| compound | symmetry | system | theory | result |
|---|---|---|---|---|
| Zr2Mo3C5 | Cmcm | neutral Mo vacancy, Mo-rich | ML-r2SCAN meta-GGA | formation energy 3.3 eV |
| BaAl2GeSi | P3m1 | (10-10) surface | an ML model of the study of adsorption in HSE06 (starting from r2SCAN's structures) | adsorption energy of H by HSE06 -0.3 eV |